Surrogate-model predictions for materials that may not exist (not first-principles results).

We ran ML-r²SCAN+U on Sc3Ga3Fe10O24 [Ia-3d] and found that its estimated band-gap energy is 2.2 eV.
We ran ML-DFT (r2SCAN) on Li10Lu10O19 [P2] and found that its heat of formation is -3.1 eV per atom.
We ran ML-r²SCAN with HSE06 band edges on PdGa5 on SiGe(001) (remark: this method failed a lab check) and found that its n-type Schottky barrier height is 0.8 eV.
We ran ML-r²SCAN with HSE06's shift on amorphous Zn0.42Ge0.3W0.22Sn0.06O1.8 (remark: a learned potential made the glass; this method failed a lab check) and found that its estimated Eg (Tauc) is 4.1 eV.
When amorphous Ge0.03Sb0.27Se0.57S0.13 is calculated with ML-r²SCAN+rVV10 (remark: a learned potential made the glass), the mass density (ρ) is 4.7 g/cm^3.
When YNiSb(110) [F-43m] with a TiSi2(010) [Cmcm] overlayer is calculated with ML-r²SCAN+rVV10 with HSE06 band edges (remark: this method failed a lab check), the n-type Schottky barrier height is 0.2 eV.
When LaSbSiO6 [P-6c2, No. 188] is calculated with ML-DFT (r2SCAN), the hole effective mass is 4 m0.
When PtSnSe4S4F2 [P1, No. 1] is calculated with ML-r²SCAN+rVV10, the electron effective mass m* is 0.7 m0.
We ran ML-DFT (r2SCAN) on the Nb3Ca–a-Al2O3 interface (remark: a learned potential made the glass) and found that its rigid work of separation is 2.4 J/m².
We ran ML-DFT (r2SCAN) on the (041) surface of LaZnH [Cmcm] and found that its surface energy per unit area is 0.9 J/m².
We ran ML-r²SCAN+rVV10 with HSE06 band edges on a SrBi2Ta2O9(100) [Cmc21]/CaCd2Sb2(0001) [P-3m1] junction and found that its valence band offset ΔEv (positive if lower in the substrate) is -3.5 eV.
When the (1 1 0) surface plane of Ni3As [I-43d, No. 220] is calculated with ML-RPBE, the oxygen adsorption energy calculated with the RPBE functional is 0.9 eV.
When amorphous Si0.26As0.1Sb0.3Te0.34 is calculated with ML-hybrid DFT (HSE06) (remark: a learned potential made the glass), the estimated energy gap excluding band tails is 1.4 eV.
We ran ML-r²SCAN+rVV10 with HSE06 band edges on P4/nmm Bi2OS2(001) on Pnma Ca3AsN(110), fit 3 and found that its valence band offset ΔEv (positive if lower in the substrate) is -1.4 eV.
When O on the N site in Ga2MgSiN4 [I-42m, No. 121] is calculated with ML-r²SCAN with HSE06 band edges (remark: further charges may be stable), the (0/1−) level relative to the valence band maximum is 4.1 eV.
We ran ML-r²SCAN+rVV10 with HSE06 band edges on Sn(100)/1L PtTe2 (remark: this method failed a lab check) and found that its n-type Schottky barrier height is 0.7 eV.
When the (0001) surface plane of U2SBr [R-3m, No. 166] is calculated with an ML model of the study of adsorption in HSE06+D4 (starting from r²SCAN+rVV10's structures), the E_ads of CO (HSE06+D4) is -0.8 eV.
We ran ML-DFT (r2SCAN) on the (1 0 -1) surface plane of NiLa2SiN [P21/m, No. 11] and found that its WF is 2.6 eV.
When monolayer TiS3 on Re(10-10) is calculated with ML-r²SCAN+rVV10 with HSE06 band edges (remark: this method failed a lab check), the n-type Schottky barrier height is 0.1 eV.
When S vacancy diffusion in BiGaS3 [Pnma, No. 62] (ion charge: -2, path: the easiest) is calculated with ML-r²SCAN+rVV10 on a learned potential's paths, the Em is 0.8 eV.
When an Y(0001)/K-terminated KMgF3(001) (cubic perovskite structure) stack is calculated with ML-r²SCAN+rVV10 (remark: this method failed a lab check), the work of interfacial separation per unit area is 0.5 J/m².
When the (0 1 0) surface plane of PdTeICl [P-1, No. 2] is calculated with ML-DFT (r2SCAN), the ionisation energy is 6.2 eV.
We ran ML-DFT (r2SCAN) on Al4Rh2Co [P4/mmm, No. 123] and found that its G is 84 GPa.
We ran ML-r²SCAN+rVV10 on P-3m1 TiSe2(0001) on Fm-3m Co(111) (remark: this method failed a lab check) and found that its interface separation energy is 1.5 J/m².
We ran ML-r²SCAN+rVV10 on amorphous Si38Y25Pt21Al16 oxide (remark: a learned potential made the glass) and found that its mass density (ρ) is 4.5 g/cm^3.
When Pt3Mg2O8 [C2/m, No. 12] is calculated with ML-DFT (r2SCAN), the estimated band-gap energy is 1.7 eV.
We ran ML-DFT (r2SCAN) on the Pt3Be–a-HfSiO4 interface (remark: a learned potential made the glass; this method failed a lab check) and found that its effective work function (EWF) is 5.2 eV.
When amorphous Ga0.46Ag0.43As0.03Se0.08 is calculated with ML-r²SCAN with HSE06's shift (remark: a learned potential made the glass; this method failed a lab check), the estimated Eg (Tauc) is 1.2 eV.
When the (0 0 1) surface plane of Ta2Hf4NaN9 [P-1, No. 2] is calculated with ML-DFT (r2SCAN), the ionisation energy is 3.9 eV.
When CdZn2O3 [Imm2] (at 300 K) is calculated with ML-DFT (r2SCAN), the lattice thermal conductivity without isotope scattering is 16 W/mK.
When an O-on-Al antisite defect in AlCuO2 [I-42d, No. 122] is calculated with ML-hybrid DFT (HSE06) (remark: further charges may be stable), the (0/1−) level relative to the valence band maximum is 0.9 eV.
When PbLuBa2O6 [C2/m, No. 12] is calculated with ML-hybrid DFT (HSE06), the estimated band-gap energy is 0.0 eV.